Machine-learning estimates, not calculations

ML-r²SCAN+rVV10 gives cubic GaAs(100) with a tetragonal AgAlS2(101) overlayer a work of separation (WoS) of 0.99 J m⁻². ML-r²SCAN+rVV10 gives P21/m HfSe3(10-1) on R-3m CdCl2(0001) a work of separation (WoS) of 0.24 J m⁻². ML-r²SCAN+rVV10 gives β-Li3Sb(100) with a cubic HfN(100) overlayer (remark: this method failed a lab check: work of separation) a work of separation (WoS) of 1.48 J m⁻². ML-r²SCAN+rVV10 gives tetragonal SnO2(110) with a cubic Ca(111) overlayer (remark: this method failed a lab check: work of separation) a work of separation (WoS) of 3.06 J m⁻². ML-r²SCAN+rVV10 gives R-3m B(11-20) on Pnma P2O5(100) a work of separation (WoS) of 1.25 J m⁻². ML-r²SCAN+rVV10 predicts that hexagonal WSe2(0001) with a tetragonal V3B2(110) overlayer (remark: this method failed a lab check: work of separation) has a work of separation (WoS) of 1.77 J m⁻². ML-r²SCAN+rVV10 gives the interface between CuPd(110) and HfC(110) (remark: this method has passed no lab check, and failed one on pairs that react) an interfacial cleavage energy of 4.24 J m⁻². ML-r²SCAN+rVV10 predicts that orthorhombic Ir2Si(001) with a β-Co(110) overlayer has a work of separation (WoS) of 3.76 J m⁻².